Estimated by a model fitted to DFT

o-HfO2 (space group Pca21), N on O's site next to P on O's site by ML-predicted HSE06 -> binding energy in the neutral charge state 2.08 eV